Surrogate-model predictions

- Fm-3m CoSi2 (110)/C2/c BiVO4 (010) interface: estimated r2SCAN+rVV10 (remark: this method failed a lab check: work of separation) work of interfacial separation 1.22 J m⁻²